## Al2 Ba1 O6 Th1 (space group P-1, #2)
ML-DFT (r2SCAN) results
strongest infrared line's intensity: 1046 km/mol

## Be1 H8 N6 Pu4 S4 (space group P-1, #2)
ML-r2SCAN+rVV10 and HSE06 results
strongest infrared line's intensity: 2423 km/mol

## SrNdPbO2(BO3) (space group Pmm2)
ML-r2SCAN and HSE06 results
strongest infrared line's intensity: 1521 km/mol

## O5 P1 Sb1 (space group C2/c, #15)
ML-DFT (r2SCAN) results
strongest infrared line's intensity: 1420 km/mol

## iron(II) hydride (space group C2/m, #12)
ML-r2SCAN+U+rVV10 and HSE06 results
strongest infrared line's intensity: 1143 km/mol

## La2 Mg1 O6 Pt1 (space group R-3, #148)
ML-r2SCAN and HSE06 results
strongest infrared line's intensity: 1991 km/mol

## Ca4 Nb6 O19 (space group I23, #197)
ML-DFT (r2SCAN) results
strongest infrared line's intensity: 9385 km/mol

## K2 Mg1 O6 Se2 (space group R-3m, #166)
ML-DFT (r2SCAN) results
strongest infrared line's intensity: 2740 km/mol

## Ga1 In1 O6 Se1 (space group P-31c, #163)
ML-DFT (r2SCAN) results
strongest infrared line's intensity: 2253 km/mol

## As1 Gd2 O6 (space group C2/c, #15)
ML-r2SCAN and HSE06 results
strongest infrared line's intensity: 928 km/mol

## Cu1 La1 S2 Se1 Sr1 (space group Cmcm, #63)
ML-DFT (r2SCAN) results
strongest infrared line's intensity: 603 km/mol

## thallous chloride (space group Fm-3m, #225)
ML-r2SCAN+rVV10 and r2SCAN results
strongest infrared line's intensity: 338 km/mol

## Ca3In2N4 (space group C2/c)
ML-DFT (r2SCAN) results
strongest infrared line's intensity: 1745 km/mol

## As1 H3 Np1 O5 P1 (space group P-1, #2)
ML-r2SCAN+rVV10 and HSE06 results
strongest infrared line's intensity: 1748 km/mol

## Ba1 F1 Ga1 S1 (space group P4/nmm, #129)
ML-DFT (r2SCAN) results
strongest infrared line's intensity: 638 km/mol

## Bi1 O3 Sb1 (space group Pnma, #62)
ML-DFT (r2SCAN) results
strongest infrared line's intensity: 1108 km/mol